Estimates for ideal, clean interfaces

Pm-3m VTc(110) on P4/mmm NbIr(100) by ML-estimated r²SCAN+rVV10 => interface separation energy 5.21 J/m2
P-6m2 WC(10-11) on I4/mmm Sr3Ti2O7(001) by ML-estimated r²SCAN+rVV10 (remark: this method failed a lab check: work of separation) => interface separation energy 2.23 J/m2
Ta₂Ni(110)/Ni₂In₃(0001) by ML-estimated r²SCAN+rVV10 => interface separation energy 3.47 J/m2
rhombohedral GeTe(112̄0)/BaNb₂O₆(010) by ML-estimated r²SCAN+rVV10 => interface separation energy 0.56 J/m2